- Cr(110)–KBr(001) interface: ML-r²SCAN+rVV10 with HSE06 band edges electron barrier 1.4 eV
- TiN(001)–YF$_{3}$(001) interface: ML-r²SCAN+rVV10 with HSE06 band edges electron barrier 2.9 eV
- Be(0001)–ZnWO$_{4}$(010) interface: ML-r²SCAN+rVV10 with HSE06 band edges electron barrier 0.6 eV
- TiN(001)–NaTaO$_{3}$(010) interface: ML-r²SCAN+rVV10 with HSE06 band edges electron barrier -0.1 eV
- Be(0001)–SrO(001) interface: ML-r²SCAN+rVV10 with HSE06 band edges electron barrier 3.4 eV
- Bi(0001)–KTaO$_{3}$(110) interface: ML-r²SCAN+rVV10 with HSE06 band edges electron barrier -0.2 eV
- Pt(001)–LaAlO$_{3}$(10$\bar{1}$4) interface: ML-r²SCAN+rVV10 with HSE06 band edges electron barrier 2.4 eV
- NiAl(110)–TiO2-terminated SrTiO$_{3}$(001) interface: ML-r²SCAN+rVV10 with HSE06 band edges electron barrier 0.2 eV